Surrogate-model predictions

4H-carborundum, Te_C–Beᵢ by surrogate HSE06 (remark: shallow levels aren't counted) → ε(+/0) − E_v 2.37 eV
wurtzite gallium mononitride, C_Ga–Zr_Ga by surrogate HSE06 → binding energy E_b for C_Ga⁺ + Zr_Ga⁺ ⇌ (C_Ga–Zr_Ga)²⁺ (isolated defects minus complex) 0.04 eV
monoclinic zirconium(IV) oxide, Ca_Zr–Te_O by ML-predicted HSE06 (remark: shallow levels aren't counted) → ε(2+/0) − E_v 1.78 eV
zinc-blende aluminium arsenide (space group F4̄3m), O at an interstitial site complexed with vanadium at an interstitial site by ML-HSE06 (remark: shallow levels aren't counted) → ε(2+/+) − E_v 0.64 eV
rutile GeO2 (space group P42/mnm), Cd on Ge's site next to Ga on Ge's site by ML-HSE06 → binding energy E_b for neutral pair from neutral constituents (isolated defects minus complex) 0.68 eV
C (carbon) (space group Fd3̄m), Bi_C–O_C by surrogate HSE06 → binding energy E_b for Bi_C⁺ + O_C⁰ ⇌ (Bi_C–O_C)⁺ (isolated defects minus complex) 4.03 eV
ZnO (zinc monoxide) (space group P6₃mc), vacancy-mediated P diffusion on the Zn sublattice, wurtzite, q=+1 by ML-estimated r2SCAN → migration barrier 2.76 eV
HfO₂ (hafnium(IV) oxide) (space group Pca2₁), interstitial As diffusion, polar orthorhombic, q=+1 by ML-r2SCAN → migration barrier 1.41 eV
zinc-blende gallium monoarsenide (space group F4̄3m), Te_As–Coᵢ by estimated HSE06 → binding energy E_b for n-type limit, E_F = E_c (isolated defects minus complex) -0.22 eV
rhombohedral LaAlO3 (space group R-3c), Sc on La's site next to interstitial H by surrogate HSE06 → binding energy E_b for E_F = E_v + E_g/2 (isolated defects minus complex) 0.49 eV
ordered Hf₀.₅Zr₀.₅O₂ (space group Pc), O_Hf–Ta_Hf, ordered mixed crystal by ML-predicted HSE06 (remark: shallow levels aren't counted) → ε(0/-) − E_v 3.05 eV
Cu2O (space group Pn-3m), Cr migration by the interstitial mechanism, cuprite, charge +2 by ML-HSE06 → migration barrier 0.72 eV
InGaZnO₄ (indium gallium zinc oxide) (space group P2/m), Na_Ga–Oᵢ, ordered mixed crystal by ML-HSE06 → binding energy E_b for n-type limit, E_F = E_c (isolated defects minus complex) -0.02 eV
c-elemental silicon, Li_Si–Feᵢ by ML-estimated HSE06 (remark: shallow levels aren't counted) → ε(0/-) − E_v 1.03 eV
AlN (aluminium nitride) (space group P6₃mc), vacancy-mediated Li diffusion on the Al sublattice, wurtzite, q=-5 by ML-r2SCAN → migration barrier 2.08 eV
2H-tungsten(IV) selenide, Ba_W–La_W by ML-estimated HSE06 → binding energy E_b for Ba_W⁺ + La_W⁰ ⇌ (Ba_W–La_W)⁺ (isolated defects minus complex) 1.65 eV
diamond-cubic Ge (space group Fd-3m), F on Ge's site next to Te on Ge's site by ML-estimated HSE06 → binding energy E_b for F_Ge⁻ + Te_Ge²⁺ + e⁻ ⇌ (F_Ge–Te_Ge)⁰ (isolated defects minus complex) 2.04 eV
zinc-blende indium monophosphide (space group F4̄3m), Mn_In–Mn_In by ML-predicted HSE06 (remark: shallow levels aren't counted) → ε(+/0) − E_v 0.14 eV
theta-aluminum(III) oxide (space group C2/m), F_O–Niᵢ by ML-estimated HSE06 → binding energy E_b for F_O⁻ + Niᵢ⁰ ⇌ (F_O–Niᵢ)⁻ (isolated defects minus complex) 1.13 eV
monoclinic gallium sesquioxide, Ca_Ga–Feᵢ by surrogate HSE06 → binding energy E_b for Ca_Ga⁻ + Feᵢ⁰ ⇌ (Ca_Ga–Feᵢ)⁻ (isolated defects minus complex) 0.29 eV
2H-tungsten(IV) sulfide, Mo_W–Se_S by ML-predicted HSE06 → binding energy E_b for Mo_W⁰ + Se_S⁰ ⇌ (Mo_W–Se_S)⁰ (isolated defects minus complex) -0.1 eV
beta-trisilicon tetranitride (space group P6₃/m), I_N–Si_N by ML-HSE06 → binding energy E_b for I_N⁰ + Si_N⁻ ⇌ (I_N–Si_N)⁻ (isolated defects minus complex) 0.72 eV
ZnS (zinc monosulfide) (space group F4̄3m), interstitial Be diffusion, zinc-blende, q=0 by estimated r2SCAN → migration barrier 0.88 eV
zinc-blende Si₀.₅Ge₀.₅, Ge vacancy complexed with vanadium at an interstitial site, ordered mixed crystal by surrogate HSE06 (remark: shallow levels aren't counted) → ε(0/-) − E_v 0.35 eV
zinc-blende CdTe (space group F-43m), Se on Te's site next to interstitial Li by ML-HSE06 → binding energy E_b for n-type limit, E_F = E_c (isolated defects minus complex) 0.04 eV
MgO (magnesium monoxide) (space group Fm3̄m), interstitial P diffusion, rock-salt, q=+5 by surrogate r2SCAN → migration barrier 3.2 eV
zinc-blende GaSb (space group F-43m), interstitial Be next to interstitial Mn by ML-predicted HSE06 → binding energy E_b for E_F = E_v + E_g/2 (isolated defects minus complex) 0.65 eV
wurtzite BeO (space group P63mc), interstitial Li next to interstitial Na by ML-HSE06 → binding energy E_b for Liᵢ⁺ + Naᵢ⁺ ⇌ (Liᵢ–Naᵢ)²⁺ (isolated defects minus complex) -0.66 eV
alpha-quartz silicon(IV) oxide, Zn_Si–Zn_Si by ML-estimated HSE06 → binding energy E_b for Zn_Si⁻ + Zn_Si⁻ ⇌ (Zn_Si–Zn_Si)²⁻ (isolated defects minus complex) 0.5 eV
bixbyite diindium trioxide (space group Ia3̄), Se_O–Ta_In by ML-estimated HSE06 (remark: shallow levels aren't counted) → ε(8+/6+) − E_v 0.16 eV
Sc2O3 (space group Ia-3), Nb migration by the interstitial mechanism, bixbyite, charge +3 by ML-r2SCAN → migration barrier 2.2 eV
rutile tin(IV) oxide (space group P4₂/mnm), Al_Sn–C_O by ML-HSE06 (remark: shallow levels aren't counted) → ε(5+/3+) − E_v 1.67 eV